Formula  Space group  System  Theory  Remark  Result
amorphous In81Sn13Ga6 oxide  -  -  ML-DFT-r2SCAN  a learned potential made the glass  static relative permittivity 15.8
lithium metasilicate (100) (lithium metasilicate structure) with a copper(001) overlayer  -  -  ML-r2SCAN+rVV10 with HSE06 band edges  -  φBn 3.16 eV
ZnCdS (50% Zn)/SiGe (81.25% Ge) interface on a (001) GaAs substrate  -  -  ML-HSE06 with spin–orbit coupling  this method failed a lab check  band offset VBM(Zn0.5Cd0.5S) − VBM(Si0.1875Ge0.8125) -1.89 eV
LiSb2F7  Pm, no. 6  (021)-oriented surface, from the bulk band edges  ML-r2SCAN+rVV10  -  ionization energy 7.68 eV
barium oxide  Fm-3m, no. 225  nitrogen dopant on an oxygen site  ML-r2SCAN with HSE06 band edges  further charges may be stable  (0/1−) charge transition level above the VBM 2.18 eV
La2SiO4Te  Pbcm, no. 57  -  ML-DFT-HSE06  -  high-frequency dielectric constant ε∞ 5.09
Sr3ZnCu  Imm2, no. 44  -  ML-DFT-r2SCAN  -  modulus of rigidity 10.0 GPa
SrHf0.5Ti0.5O3/AgNb0.75Sb0.25O3 interface on a (001) KNbO3 substrate  -  -  an ML model of a dielectric-dependent hybrid with spin–orbit coupling  this method failed a lab check  band offset VBM(SrHf0.5Ti0.5O3) − VBM(AgNb0.75Sb0.25O3) -0.73 eV
RuCuZn4  C2/m, no. 12  paired Ru-on-Cu and Cu-on-Ru antisites, charge: 0  ML-DFT-r2SCAN  -  antisite pair formation energy (nearby sites) 0.21 eV
amorphous Bi62N28Ca10  -  -  ML-DFT-r2SCAN  a learned potential made the glass  density ρ 7.36 g cm⁻³
amorphous Sb49La20Te27S4  -  -  ML-r2SCAN+rVV10  a learned potential made the glass  density ρ 6.01 g cm⁻³
Zr4Sc2VMoN8  I4mm  -  ML-DFT-r2SCAN  -  E_f -1.74 eV/atom
orthorhombic strontium zirconate (101)/strontium selenide (100) heterojunction  -  -  ML-r2SCAN+rVV10 with HSE06 band edges  -  band offset VBM(SrZrO3) − VBM(SrSe) -2.37 eV
potassium hydrogen sulfide  P21/m, no. 11  (001)-oriented surface  ML-r2SCAN+rVV10  -  ionization energy 4.80 eV
Mg2VF6  P42/mnm  -  ML-r2SCAN+U  without LO-TO splitting  highest optical phonon frequency at Γ 561 1/cm
Sc6ZrN7  Pm, no. 6  neutral zirconium vacancy, Zr-rich conditions  ML-DFT-r2SCAN  -  E_form 4.95 eV
barium titanate/lead hafnate interface on a (001) KNb0.5Sb0.5O3 substrate  -  -  an ML model of a dielectric-dependent hybrid with spin–orbit coupling  this method failed a lab check  band offset VBM(BaTiO3) − VBM(PbHfO3) -0.52 eV
Hf3Ti2GeB8  I4mm, no. 107  -  ML-DFT-r2SCAN  -  predicted electronic band gap 0.00 eV
LiAlV4ZnFe  Ama2  -  ML-DFT-r2SCAN  -  modulus of rigidity 64 GPa
Gd6WO12  R-3, no. 148  -  ML-DFT-r2SCAN  without LO-TO splitting  highest optical phonon frequency at Γ 781 1/cm
calcium sulfate  I41/a, no. 88  -  ML-r2SCAN, quasi-harmonic to first order  -  average linear CTE at 300 K (r2SCAN) 14.4 10⁻⁶/K
Mn4GaCu  P-1, no. 2  neutral manganese vacancy, Mn-rich conditions  ML-DFT-r2SCAN  -  E_form 1.04 eV
Al0.9375Ga0.0625As0.5625P0.4375/germanium interface on a (001) Ge substrate  -  -  ML-HSE06 with spin–orbit coupling  this method failed a lab check  band offset VBM(Al0.9375Ga0.0625As0.5625P0.4375) − VBM(Ge) -1.28 eV
RaNiH6  R-3m, no. 166  (10-11)-oriented surface  ML-DFT-r2SCAN  -  ionization energy 4.98 eV
glassy Ta2O5–ZrO2 (73.9 mol% Ta2O5, 26.1 mol% ZrO2)  -  -  ML-DFT-r2SCAN  a learned potential made the glass  static relative permittivity 19.6
Rb3AuH4  Pmmn, no. 59  -  ML-DFT-r2SCAN  -  static εr 8.0
Ca5In2Te6  R-3m, no. 166  -  ML-HSE06 with spin-orbit coupling where it matters, over all directions  -  effective mass of electrons 0.40 mₑ
SrRuF6  P-1  -  ML-r2SCAN and HSE06  -  static εr 9.1
BAs3N  P-3  (10-11) surface  ML-DFT-r2SCAN  -  E_surf 0.77 J/m²
Co(0001) on HfO2(001) (tetragonal zirconia structure)  -  -  ML-r2SCAN+rVV10 with HSE06 band edges  -  φBn 1.94 eV
ZrInGe  Pnma, no. 62  (001)-oriented surface  ML-DFT-r2SCAN  -  E_vac − EF 4.13 eV
Zn0.5625Mg0.4375Se0.0625Te0.9375/Hg0.625Zn0.375Te on ZnTe(001)  -  -  ML-HSE06 with spin–orbit coupling  this method failed a lab check  band offset VBM(Zn0.5625Mg0.4375Se0.0625Te0.9375) − VBM(Hg0.625Zn0.375Te) -0.74 eV